Estimates from a network trained on simulations for possibly hypothetical materials:

[ML-r²SCAN] ordered Hg0.2Cd0.8S (space group R3m): compression modulus = 60 GPa